formula; space group; functional; formation energy [eV per atom]
Hf4Mg3Zn16Pd9; No. 1; ML-r2SCAN; -0.45
Pd5CuS8; No. 216; ML-r2SCAN; -0.34
Li3Mg5GeSb3; No. 85; ML-r2SCAN; -0.57
Cs2PdSe8; No. 142; ML-r2SCAN+rVV10; -0.55
K2Sc3Ru3O10; No. 2; ML-r2SCAN; -2.29
Ti3C4; No. 71; ML-r2SCAN; -0.66
ScCu3Al2; No. 194; ML-r2SCAN; -0.35
SrZrN2; No. 129; ML-r2SCANh; -1.58
Ca2YbZn5Ge3; P2/m; ML-r2SCAN; -0.49
Ti4AuAl11; No. 139; ML-r2SCAN; -0.45
Sr2CuSbSe5; Cmc21; ML-r2SCAN; -1.14
Y5Ir3; No. 193; ML-r2SCAN; -0.81
C7H5O2Cl; No. 4; ML-r2SCAN+rVV10; -0.26
Ta3Al2C2; P-3m1; ML-r2SCAN; -0.49
ZrNi2Rh; P4/mmm; ML-r2SCAN; -0.55
Mg3Pd2Cu; P4/mmm; ML-r2SCAN; -0.50
Hf5Ga16Ir3Au5; No. 2; ML-r2SCAN; -0.48
TaTcIn; No. 46; ML-r2SCAN; -0.09
Al4Zn5Ga12Pd2; P-42m; ML-r2SCAN; -0.06
Fe(C4H8O2)Br2·2H2O; No. 14; ML-r2SCAN+rVV10; -0.60
Co2FeSnS6; No. 146; ML-r2SCAN+U; -0.43
SrOCl; No. 62; ML-r2SCAN+rVV10; -2.61
Sm3Au3As4; No. 220; ML-r2SCANh; -1.07
AcCoRuO6; P312; ML-r2SCAN+U; -1.91